ML-r2SCAN predicts that TaNb₅Sb₂ (space group P4̄m2, no. 115) has a luminous transmittance of a 10 nm thick film of 15 %.
ML-r2SCAN+rVV10 predicts that Ba₂CaPt₄Fe₃ (space group P4̄m2, no. 115) has a luminous transmittance of a 10 nm thick film of 32 %.
ML-r2SCAN gives Co₂Mg₃Al₂ (space group Pm, no. 6) a luminous transmittance of a 10 nm thick film of 23 %.
ML-r2SCAN+rVV10 gives Ir₃Pt₂P₂ (space group P6₃/mmc, no. 194) a luminous transmittance of a 10 nm thick film of 23 %.
ML-r2SCAN predicts that YMn₂As₂ (space group Pm, no. 6) has a luminous transmittance of a 10 nm thick film of 31 %.
ML-r2SCAN predicts that ThSiNiAg₄Pd₁₂ (space group R3̄m, no. 166) has a luminous transmittance of a 10 nm thick film of 25 %.
ML-r2SCAN gives DyPd₂Ge₂ (space group I4/mmm, no. 139) a luminous transmittance of a 10 nm thick film of 43 %.
ML-r2SCAN predicts that TaRuGaGe (space group F4̄3m, no. 216) has a luminous transmittance of a 10 nm thick film of 18 %.